Values estimated by a neural network for possibly hypothetical materials (not simulated directly):

Calculations on GaTe monolayer/Rh(111) with ML-r²SCAN+rVV10 with HSE06 band edges (remark: this method failed a lab check) yield an n-type SBH of 0.87 eV. With ML-r²SCAN+rVV10, we obtain for C6H4BrNO (P-1) a hole mass of 5.3 mₑ. With ML-DFT-r2SCAN, we obtain for CdS(000-1) contacted by IrGe an interfacial energy of 1.06 J m⁻². Calculations on a neutral missing oxygen atom in Ba15Si3Sn2O25 (Fmmm, orthorhombic) (O-rich limit) with ML-DFT-r2SCAN yield a formation enthalpy of 3.98 eV.